Neural-network predictions for materials that may not exist:

Ba2RhGeSn4 in Amm2
functional: ML-DFT-r2SCAN
elastic tensor component C66: 30.0 GPa

cubic CdS(110)/wurtzite-derived Zn2PN3(100) stack
functional: ML-r2SCAN+rVV10
shortest interfacial contact distance: 2.27 Å